Rough figures, taken from calculations and perturbed at random

approximate r2SCAN run on SiC, +1 state of Co_i, 3C, unpaired electrons: 2 finished: energy barrier for diffusion (excluding formation) (in all three dimensions) = 2.13 eV
approximate r2SCAN run on SnO2 (P42/mnm), interstitial zinc diffusion, rutile, charge +2 (remark: The lowest form's or the saddle's largest moves, in the smaller cell and then in HSE06, add up to over 0.8 Å, so HSE06's value is less sure) finished: rate-limiting migration barrier (along [0 0 1]) = 0.11 eV
approximate r2SCAN run on GeO2 (P3121), -1 state of F_i, α-quartz finished: migration energy (along [0 0 1]) = 0.31 eV
approximate HSE06 run on MgO (Fm-3m), nitrogen migration by the interstitial mechanism, rock-salt, charge +1, unpaired electrons: 2 finished: migration barrier (in all three dimensions) = 2.35 eV
approximate HSE06 run on AlN, Br atom at an interstitial site, q = -1, wurtzite (remark: r2SCAN's barrier changed by +0.30 eV from the smaller supercell to the larger, so it may not be converged in the cell's size) finished: energy barrier for diffusion (excluding formation) (within the (0 0 1) plane) = 1.47 eV
approximate r2SCAN run on LiTaO3 (R3c), interstitial N diffusion, rhombohedral, charge -3 finished: diffusion barrier (in all three dimensions) = 1.4 eV
approximate r2SCAN run on cubic BN, substitutional Si on the B sublattice diffusing with a B vacancy carrying total charge -2 finished: activation energy for migration (in all three dimensions) = 3.64 eV
approximate HSE06 run on InP (F-43m), Ni atom at an interstitial site carrying total charge 0, zinc-blende finished: activation energy for migration (in all three dimensions) = 0.62 eV
approximate r2SCAN run on YOF, Co in interstitial configuration in charge state +1, rhombohedral, unpaired electrons: 2 (remark: In r2SCAN the search met a form with two or more host atoms on other elements' sites, 1.6 eV under the path's top) finished: migration barrier (within the (0 0 1) plane) = 2.04 eV
approximate HSE06 run on BeO (P63mc), Cl_int with charge -1, wurtzite finished: kinetic barrier to long-range diffusion (in all three dimensions) = 1.95 eV
approximate r2SCAN run on zinc-blende BAs, diffusing O interstitials carrying total charge 0 finished: migration barrier (in all three dimensions) = 2.11 eV
approximate HSE06 run on rutile TiO2, Sb interstitial in the +5 charge state (remark: r2SCAN's barrier changed by -0.58 eV from the smaller supercell to the larger, so it may not be converged in the cell's size) finished: migration barrier (within the (0 0 1) plane) = 1.72 eV
approximate r2SCAN run on Y2O3, +3 state of La atom at an interstitial site, bixbyite finished: kinetic barrier to long-range diffusion (in all three dimensions) = 1.77 eV
approximate r2SCAN run on NiSi2 (Fm-3m), vacancy-mediated tantalum diffusion, fluorite-type, on Ni's site, paired with a vacancy of Ni (remark: In r2SCAN the search met a form with two or more host atoms on other elements' sites, 1.7 eV under the path's top) finished: rate-limiting migration barrier (in all three dimensions) = 2.79 eV
approximate r2SCAN run on ZnO, As in interstitial configuration [+3], wurtzite (remark: In r2SCAN a form with the displaced host atom further from the guest, or the host further rearranged, lies up to 0.4 eV below the lowest compact form) finished: migration energy (within the (0 0 1) plane) = 0.87 eV
approximate HSE06 run on Y3Al5O12, S_int [-2], garnet (remark: r2SCAN's barrier changed by +0.52 eV from the smaller supercell to the larger, so it may not be converged in the cell's size; In r2SCAN a form with the displaced host atom further from the guest, or the host further rearranged, lies up to 0.4 eV below the lowest compact form) finished: long-range migration barrier (along [1 -1 -1]) = 2.6 eV
approximate r2SCAN run on HfSiO4 (I41/amd), interstitially diffusing H in the +1 charge state, zircon-type finished: migration barrier (along [0 0 1]) = 0.04 eV
approximate r2SCAN run on InGaAs2 (P-4m2), interstitial Be diffusion, ordered zinc-blende, charge +2 finished: long-range migration barrier (within the (0 0 1) plane) = 1.35 eV
approximate HSE06 run on AlAs (F-43m), nickel migration by the interstitial mechanism, zinc-blende, charge 0 finished: migration enthalpy (in all three dimensions) = 0.68 eV
approximate HSE06 run on WSe2, diffusing F interstitials in the -1 charge state, bulk 2H (remark: r2SCAN's barrier changed by -0.10 eV from the smaller supercell to the larger, so it may not be converged in the cell's size) finished: rate-limiting migration barrier (within the (0 0 1) plane) = 1.18 eV
approximate HSE06 run on polar orthorhombic HfO2, interstitially diffusing As in charge state +5 finished: hopping barrier for long-range diffusion (along [0 0 1]) = 2.84 eV
approximate HSE06 run on ZrO2 (P21/c), cobalt migration by the interstitial mechanism, monoclinic, charge +3, unpaired electrons: 2 (remark: If the spin changes on the way, to 4 unpaired electrons, the barrier in r2SCAN could be as low as 2.93 eV) finished: activation energy for migration (within the (1 0 0) plane) = 2.84 eV